Estimated by a model fitted to DFT

When trigonal MgI2(0001) covered by orthorhombic Co2Si(101) is calculated with estimated r²SCAN+rVV10 (remark: this method failed a lab check: work of separation), the work of separation is 0.5 J/m².
When Fm-3m Al(110) on R-3m RbLaS2(10-11) is calculated with estimated r²SCAN+rVV10 (remark: this method failed a lab check: work of separation), the work of separation is 0.5 J/m².
When tetragonal PbTiO3(210) covered by cubic LaMg(110) is calculated with estimated r²SCAN+rVV10 (remark: this method failed a lab check: work of separation), the work of separation is 2.6 J/m².
We ran estimated r²SCAN+rVV10 on TiSi2(001) (Fddd) covered by hexagonal LaGa2(10-12) and found that its work of separation is 2.1 J/m².
We ran estimated r²SCAN+rVV10 on orthorhombic CaNb2O6(100) covered by orthorhombic Nb2C(011) (remark: this method failed a lab check: work of separation) and found that its work of separation is 1.4 J/m².
We ran estimated r²SCAN+rVV10 on cubic Th(110) covered by trigonal Ni2In3(01-11) and found that its work of separation is 2.5 J/m².
When R-3m Sb(0001) on R-3m B(10-11) is calculated with estimated r²SCAN+rVV10 (remark: this method failed a lab check: work of separation), the work of separation is 1.9 J/m².
We ran estimated r²SCAN+rVV10 on Fm-3m Ni(100) on Pm-3m HoTl(100) and found that its work of separation is 3.7 J/m².
When tetragonal CuAl2(211) covered by tetragonal Gd2BiO2(001) is calculated with estimated r²SCAN+rVV10, the work of separation is 2.1 J/m².
When rhombohedral NaLuS2(0001) covered by hexagonal Pd2Si(10-10) is calculated with estimated r²SCAN+rVV10 (remark: this method failed a lab check: work of separation), the work of separation is 0.6 J/m².
We ran estimated r²SCAN+rVV10 on cubic Cs2PtCl6(100) covered by HfO2(100) (Pca21) and found that its work of separation is 0.3 J/m².
When I4/mmm ZrH2(112) on Pnma SrCaSn(100) is calculated with estimated r²SCAN+rVV10 (remark: this method failed a lab check: work of separation), the work of separation is 1.6 J/m².
We ran estimated r²SCAN+rVV10 on monoclinic Y2GeO5(10-1) covered by orthorhombic Ag2GeS3(100) and found that its work of separation is 0.7 J/m².
We ran estimated r²SCAN+rVV10 on cubic BAs(100) covered by trigonal Ta2C(10-10) (remark: this method failed a lab check: work of separation) and found that its work of separation is 4.1 J/m².
When F-43m NbFeSb(100) on P4/nmm BiOF(001) is calculated with estimated r²SCAN+rVV10, the work of separation is 0.9 J/m².
When orthorhombic Cu3Sn(100) covered by cubic NdHg(111) is calculated with estimated r²SCAN+rVV10, the work of separation is 2 J/m².
When cubic CdS(110) covered by monoclinic MgWO4(110) is calculated with estimated r²SCAN+rVV10, the work of separation is 0.4 J/m².
We ran estimated r²SCAN+rVV10 on Fm-3m Ir(100) on P42/nmc Zn3P2(100) (remark: this method failed a lab check: work of separation) and found that its work of separation is 3.7 J/m².
When tetragonal MoO2(100) covered by cubic CuAu3(111) is calculated with estimated r²SCAN+rVV10, the work of separation is 0.9 J/m².
We ran estimated r²SCAN+rVV10 on AgMg(110)/Sr-ended SrHfO3(010) (remark: this method failed a lab check: a work of adhesion's change between two substrates) and found that its work of separation is 0.9 J/m².
We ran estimated r²SCAN+rVV10 on cubic Ca4Al6O13(100) covered by cubic TbTe(100) (remark: this method failed a lab check: work of separation) and found that its work of separation is 0.9 J/m².
We ran estimated r²SCAN+rVV10 on tetragonal Th2N2Te(103) covered by cubic KCl(110) and found that its work of separation is 0.4 J/m².
We ran estimated r²SCAN+rVV10 on Fm-3m ThP(100) on Pnma LaAsTe(100) (remark: this method failed a lab check: work of separation) and found that its work of separation is 0.9 J/m².
We ran estimated r²SCAN+rVV10 on hexagonal La(0001) covered by cubic HfN(100) and found that its work of separation is 2.1 J/m².